Machine-learning estimates, not calculations

Formula; Symmetry; Case; Functional; Remark; Result
bulk 2H-moly disulfide; P6_3/mmc, No. 194; interstitial vanadium diffusion, singly positive; estimated r²SCAN; -; migration barrier 1.07 eV
HfZrO4; Pc; N on O's site next to Re on Zr's site, an ordered alloy; ML-HSE06; -; binding energy for Fermi energy at mid-gap (energy cost of separating the pair) 1.31 eV
monoclinic hafnium(IV) oxide; -; magnesium–cobalt defect pair (Mg_Hf–Co_i); ML-predicted HSE06; shallow levels aren't counted; E(+/0) - E_VBM 2.08 eV
corundum aluminum(III) oxide; R-3c, No. 167; interstitial gold (Au_i) diffusion, doubly positive; ML-predicted r²SCAN; -; migration barrier 1.96 eV
alpha-quartz silicon(IV) oxide; P3_221, No. 154; arsenic–arsenic defect pair (As_O–As_Si); ML-HSE06; shallow levels aren't counted; E(+/0) - E_VBM 2.42 eV
4H-SiC; P63mc; K on C's site next to Pd on Si's site; estimated HSE06; -; binding energy for neutral pair from neutral constituents (energy cost of separating the pair) 2.52 eV
monoclinic ZrO2; P21/c; Zn on Zr's site next to interstitial N; ML-estimated HSE06; shallow levels aren't counted; E(0/−) - E_VBM 2.67 eV
fluorite-type calcium difluoride; Fm-3m, No. 225; interstitial arsenic (As_i) diffusion, triply positive; estimated r²SCAN; -; migration barrier 1.9 eV